Calculated results with some random noise added

formula  case  functional  result
baddeleyite-type HfO2  La–C defect pair (La_Hf–C_O)  approximate HSE  transition level above valence band (+2/0) 3.09 eV
wurtzite GaN  Zn–Mg defect pair (Zn_Ga–Mg_Ga)  approximate HSE  transition level above valence band (-1/-2) 1.52 eV